Compound, Space group, Functional, Second-order elastic constant C66 [GPa]
Zn-Hf-Ba compound ZnHf2Ba3, "P4/mmm, #123", ML-r2SCAN meta-GGA, 15.5
Y-Cu-Pd compound YCu4Pd8, "C2221, #20", ML-r2SCAN meta-GGA, 55.2
GaNi7Sb2, I4/mmm, ML-r2SCAN meta-GGA, 74.6
Al2FeIr2MgMo2, "Fmmm, #69", ML-r2SCAN meta-GGA, 78.8